Estimates for ideal, clean interfaces

formula	functional	remark	work of separation [J/m²]
Fd-3m YPt2(110) on P4/mbm Mo3B2(110)	estimated r²SCAN+rVV10	-	4.06
tetragonal TiSb₂ (112)/AuCu3-type TmIn₃ (111) stack	estimated r²SCAN+rVV10	-	1.65
orthorhombic NiSi (001)/monoclinic Ni₅Ge₃ (110) stack	estimated r²SCAN+rVV10	-	3.55
tetragonal PdHg (110)/rhombohedral Ba₃As₂O₈ (0001) stack	estimated r²SCAN+rVV10	this method failed a lab check: work of separation	0.4
F-43m NiMnSb(111) on Fddd RuGa2(010)	estimated r²SCAN+rVV10	this method failed a lab check: work of separation	3.1
Pm-3m Ti3AlC(111) on P-3m1 HfTe2(0001)	estimated r²SCAN+rVV10	-	1.4
R-3 Pd20Te7(01-12) on Pm-3m ScF3(110)	estimated r²SCAN+rVV10	this method failed a lab check: work of separation	0.34
Fm-3m NaI(100) on P63/mmc LiO(0001)	estimated r²SCAN+rVV10	-	0.51
PbFCl-type LaSF (001)/orthorhombic SrSnO₃ (010) stack	estimated r²SCAN+rVV10	-	1.6
F-43m ScPdSb(110) on P212121 GeF2(011)	estimated r²SCAN+rVV10	-	1.09
tetragonal Nb₃Si₂ (100)/rhombohedral CdCl₂ (0001) stack	estimated r²SCAN+rVV10	this method failed a lab check: work of separation	1.22
In(101) on LaInO3(001) (orthorhombic perovskite structure)	estimated r²SCAN+rVV10	this method failed a lab check: a work of adhesion's change between two substrates	0.9
BaO-terminated BaTiO₃ (001) (cubic perovskite type)/Y (0001) interface	estimated r²SCAN+rVV10	this method failed a lab check: a work of adhesion's change between two substrates	1.05
hexagonal AlN (0001)B/hexagonal K₃Bi (0001) stack	estimated r²SCAN+rVV10	-	1.92
monoclinic TaAs₂ (20-1)/cubic Na₂Se (110) stack	estimated r²SCAN+rVV10	this method failed a lab check: work of separation	0.7
rock-salt InTe (111)/tetragonal VNi₃ (101) stack	estimated r²SCAN+rVV10	-	2.7
cubic LaH₂ (110)/perovskite LaLuO₃ (100) stack	estimated r²SCAN+rVV10	this method failed a lab check: work of separation	1.43
cubic Fe₄N (111)/tetragonal Sr₂ZnN₂ (001) stack	estimated r²SCAN+rVV10	this method failed a lab check: work of separation	1.69
P2/c ScTaO4(010) on P2/c ScNbO4(110)	estimated r²SCAN+rVV10	-	1.17
C15 PrMg₂ (100)/NaCl-type LiH (100) stack	estimated r²SCAN+rVV10	this method failed a lab check: work of separation	0.71
rock-salt GdSb (100)/tetragonal Ba₂CaWO₆ (110) stack	estimated r²SCAN+rVV10	this method failed a lab check: work of separation	1.36
orthorhombic CrSBr (001)/cubic BaZrO₃ (110) stack	estimated r²SCAN+rVV10	-	0.3
fcc Co (100)/monoclinic ZrSe₃ (001) stack	estimated r²SCAN+rVV10	this method failed a lab check: work of separation	1.62
cubic ZnSe (110)/monoclinic Ca₃V₂O₈ (201) stack	estimated r²SCAN+rVV10	-	0.55
cubic V₃Sb (110)/cubic LaH₂ (111) stack	estimated r²SCAN+rVV10	-	2.42
antifluorite Li₂O (111)/monoclinic AlNbO₄ (001) stack	estimated r²SCAN+rVV10	-	0.93
bcc K (110)/cubic Nb₃Ge (110) stack	estimated r²SCAN+rVV10	-	1.17
α-Ga (111)/orthorhombic PtSi (100) stack	estimated r²SCAN+rVV10	-	2.29
tetragonal ZnGa₂Te₄ (100)/monoclinic GaTe (20-1) stack	estimated r²SCAN+rVV10	-	0.19
orthorhombic MgB₇ (011)/monoclinic SrBi₂O₄ (100) stack	estimated r²SCAN+rVV10	-	0.87
tetragonal Ag₂BaGeS₄ (001)/orthorhombic Ag₃PS₄ (100) stack	estimated r²SCAN+rVV10	-	0.71
orthorhombic Cu₂SnTe₃ (010)/hexagonal Si₃N₄ (11-20) stack	estimated r²SCAN+rVV10	this method failed a lab check: work of separation	1.08